crystal	space group	case	functional	remark	result
bilayer MnSb₂Cl₁₂	-	-	ML-r2SCAN+rVV10	this method failed a lab check	work of adhesion (Wad) 0.198 J/m²
BiSiF₇(001) surface	P2₁	-	ML-r2SCAN	-	E_surf 0.34 J/m²
WAs2O8	P21212	-	ML-HSE06	-	electronic dielectric constant 3.20
C	P63/mmc	dilute Ge solute	ML-r2SCAN+rVV10	-	solution energy referenced to the solute's elemental chemical potential 6.00 eV
KLiZnP₂O₇	Fm3̄	-	ML-r2SCAN	without LO-TO splitting	highest-frequency Γ mode without LO–TO splitting 1180 cm^-1
yttrium platinum arsenide (Y₂PtAs₂)	P6₃mc	-	ML-r2SCAN	-	modulus of elasticity in shear 45.3 GPa
Sr₃V₂NiAgGeO₁₂	P2₁/m	T/K = 300	ML-r2SCAN	-	κL (isotopically pure) 1.69 W m⁻¹ K⁻¹
a-HfO₂ with a largely disordered Al₃Zr metal gate	-	-	ML-r2SCAN	a learned potential made the glass	work of adhesion Wad for rigid separation 2.18 J/m²
CaGaP₂HF₁₆	P1̄	-	ML-r2SCAN and r2SCAN+rVV10	-	low-frequency dielectric constant 4.33
Fe3ReO7	C2221	(111) surface	ML-r2SCAN+rVV10	-	E_surf 1.18 J/m²
Ca-Au-Al compound Ca₂Au₃Al	Cm	-	ML-r2SCAN+rVV10	-	bulk elastic modulus 75 GPa
bismuth telluride (Bi₂Te₃)	R3̄m	substitutional F on the Te site	ML-DD-RSH-CAM	further charges may be stable	(+1/0) CTL above the VBM 0.68 eV
Sr(111) on YF3(010) (β-YF3 structure)	-	-	ML-r2SCAN+rVV10	this method failed a lab check	separation work 0.49 J/m²
MnPd2O6	P-31m	(0001) surface, from the bulk band edges	ML-r2SCAN+rVV10	-	ionization potential 8.13 eV
monolayer WSe2 on Ru(10-11)	-	-	ML-r2SCAN+rVV10 with HSE06 band edges	this method failed a lab check	barrier height ΦBn 0.87 eV
lanthanum cobalt iridium phosphide (LaCoIrP₂)	I4̄m2	(112) surface	ML-r2SCAN	-	WF 3.87 eV